Q: What does ML-r2SCAN give for the crystalline HfAlC₂/a-Al₂O₃ interface (remark: a learned potential made the glass)?
A: The unrelaxed work of adhesion is 2.94 J/m2.